# Properties predicted by machine learning for possibly hypothetical materials (not simulated directly)

| Compound | Space group | Functional | Isochoric specific heat at 298 K [J/(g K)] |
|---|---|---|---|
| Y3Ga8Bi2 | C2/m, No. 12 | ML-r2SCAN+rVV10 | 0.251 |
| RbNaTiO3 | C2/c, No. 15 | ML-DFT (r2SCAN) | 0.586 |
| PdAs2 | P2_1/c, No. 14 | ML-r2SCAN+rVV10 | 0.272 |
| Zn3As4H10C2S4O15 | R-3m, No. 166 | ML-r2SCAN+rVV10 | 0.639 |